Learned estimates of DFT results for real and hypothetical materials:

Sr<sub>2</sub>CdRu<sub>3</sub> (Fmmm, #69), neutral missing Ru atom (VRu), Ru-rich conditions | ML-r2SCAN | formation energy 0.69 eV
NdY<sub>2</sub>CoSi<sub>2</sub>Os<sub>5</sub> (I-4m2, #119), neutral missing Si atom (VSi), Si-rich conditions | ML-r2SCAN | formation energy 4.13 eV
Rh<sub>2</sub>Au<sub>5</sub>In (I4/mmm, #139), neutral missing Rh atom (VRh), Rh-rich conditions | ML-r2SCAN | formation energy 0.19 eV
KTlZrF<sub>6</sub> (P-31c, #163), neutral missing Zr atom (VZr), Zr-rich conditions | ML-r2SCAN | formation energy 15.54 eV
In(TeO<sub>3</sub>)Cl (P2<sub>1</sub>/c, #14), neutral missing In atom (VIn), In-rich conditions | ML-r2SCAN+rVV10 | formation energy 8.40 eV
Ir<sub>4</sub>ClBr<sub>3</sub> (Cmc2<sub>1</sub>, #36), neutral missing Cl atom (VCl), Cl-rich conditions | ML-r2SCAN+rVV10 | formation energy 2.10 eV
GaBa<sub>2</sub>NbO<sub>6</sub> (P2<sub>1</sub>/c, #14), neutral missing O atom (VO), O-rich conditions | ML-r2SCAN | formation energy 5.66 eV
Ti<sub>4</sub>W<sub>2</sub>C<sub>3</sub>As<sub>3</sub> (C2/c, #15), neutral missing C atom (VC), C-rich conditions | ML-r2SCAN | formation energy 1.75 eV
PdGaGeIrTe<sub>2</sub> (P2<sub>1</sub>/c, #14), neutral missing Ir atom (VIr), Ir-rich conditions | ML-r2SCAN+rVV10 | formation energy 2.76 eV
BaBiO<sub>2</sub> (R-3m, #166), neutral missing O atom (VO), O-rich conditions | ML-r2SCAN | formation energy 3.01 eV
MoPd<sub>25</sub>Sn<sub>6</sub> (Pm-3m, #221), neutral missing Mo atom (VMo), Mo-rich conditions | ML-r2SCAN | formation energy 0.58 eV
Na<sub>2</sub>Ga<sub>2</sub>W<sub>3</sub>TeO<sub>16</sub> (P2, #3), neutral missing O atom (VO), O-rich conditions | ML-r2SCAN | formation energy 1.93 eV